Neural-network predictions:

Q: What does ML-r2SCAN+rVV10 give for bismuth gallium sulfide (BiGaS$_{3}$) (P2$_{1}$/c)?
A: The estimated band-gap energy is 2.06 eV.

Q: What does ML-HSE06 give for Li on Cd's site in Cd2GeSiP4 (I-4) (remark: further charges may be stable)?
A: The (0/−) charge transition level above the VBM is 0.02 eV.

Q: What does ML-r²SCAN give for the BAs (110)–WN interface?
A: The interface energy per unit area is -0.51 J/m².

Task: estimate the ML-HSE06 result for Se$_{48}$As$_{46}$Ge$_{6}$ glass (remark: a learned potential made the glass).
Answer: estimated energy gap excluding band tails 2.09 eV

Task: estimate the ML-r²SCAN result for ScIrAu2 (P4/mmm).
Answer: intraband plasma frequency 3.01 eV

Task: estimate the ML-r²SCAN result for Sm2GeTe5 (P21/c).
Answer: CBM effective mass 0.61 m_0

Task: estimate the ML-r2SCAN+U result for monoclinic Li₆Al₄CrAuS₆O₆(1 0 2̄) (P2₁).
Answer: E$_{vac}$ − E$_{VBM}$ 5.38 eV

Task: estimate the ML-HSE06 + spin-orbit coupling result for the interface of AlAs$_{1-x}$P$_{x}$ (x = 0.75) with In$_{0.5}$Al$_{0.125}$Ga$_{0.375}$As$_{0.8125}$P$_{0.1875}$ grown on GaP(001) (remark: this method failed a lab check).
Answer: barrier height for electrons going from AlAs$_{0.25}$P$_{0.75}$ to In$_{0.5}$Al$_{0.125}$Ga$_{0.375}$As$_{0.8125}$P$_{0.1875}$ 0.14 eV

Q: What does ML-r²SCAN give for a dilute Ta impurity in Mo?
A: The solution enthalpy referenced to the pure solute element is -0.67 eV.

Q: What does ML-r2SCAN+rVV10 give for SnO$_{2}$-Nb$_{2}$O$_{5}$-Ga$_{2}$O$_{3}$ glass (molar ratio 77.3:14.7:8) (remark: a learned potential made the glass)?
A: The formation energy per atom is -2.05 eV per atom.

Task: estimate the ML-r2SCAN with HSE06 band edges result for a copper vacancy in terbium copper magnesium sulfide (Tb$_{3}$CuMgS$_{7}$) (P6$_{3}$) (remark: further charges may be stable; 4f levels left out).
Answer: (0/−) charge transition level above the VBM 0.34 eV

Q: What does ML-r2SCAN+rVV10 give for Ca2BiAt (P63/mmc)?
A: The shear modulus is 16.7 GPa.

Task: estimate the ML-r2SCAN+rVV10 result for a neutral cadmium vacancy in BiCdSiS$_{4}$ (P4/nnc) (Cd-rich).
Answer: formation energy 2.81 eV

Q: What does ML-HSE06 + spin-orbit coupling give for the interface of Si$_{1-x}$Ge$_{x}$ (x = 0.90625) with Si$_{1-x}$Ge$_{x}$ (x = 0.875) grown on GaAs(110) (remark: this method failed a lab check)?
A: The barrier height for holes going from Si$_{0.09375}$Ge$_{0.90625}$ to Si$_{0.125}$Ge$_{0.875}$ is 0.02 eV.

Task: estimate the ML-r²SCAN result for V4B11 (P6/mmm).
Answer: E$_{form}$ -0.54 eV per atom

Q: What does ML-r²SCAN give for Ni$_{72}$Hf$_{28}$ glass (remark: a learned potential made the glass; the modulus is about 15% above a fully relaxed glass's)?
A: The elastic modulus (E) is 119 GPa.